## LaAl0.5Sc0.5O3/Ba0.5Sr0.5ZrO3 on BiGa0.75In0.25O3(001)
an ML model of a dielectric-dependent hybrid with spin–orbit coupling results
remark: this method failed a lab check
valence band discontinuity ΔEv (positive if higher in LaAl0.5Sc0.5O3): 0.40 eV

## amorphous tin aluminum oxide (Al/(Sn+Al) = 0.17)
ML-r2SCAN with HSE06's shift results
remark: a learned potential made the glass; this method failed a lab check
estimated Tauc bandgap Eg: 2.42 eV

## AgCd2BS4 (I-42m, tetragonal), Cd_Ag defect, at the chemical potential limit most favorable to the defect
ML-r2SCAN with HSE06 band edges results
remark: further charges may be stable
midgap formation energy: 0.23 eV

## MnBeSn4H22C34N10 (C2, monoclinic)
ML-r2SCAN+rVV10 results
formation energy: 0.04 eV/atom

## SrFe4O8 (001) surface (P-1, triclinic)
ML-r2SCAN+rVV10 results
valence band maximum below the vacuum level: 3.45 eV

## Tc3Nb gate electrode on amorphous HfO2
ML-DFT (r2SCAN) results
remark: a learned potential made the glass; this method failed a lab check
effective workfunction Φ_eff: 3.97 eV

## ordered Al0.5In0.5AgTeS (100) surface (I-4m2, tetragonal)
ML-DFT (r2SCAN) results
surface formation energy: 0.33 J/m2

## La4Co4P2Pt2O19 (P-1)
ML-hybrid DFT (HSE06) results
estimated electronic band gap: 2.95 eV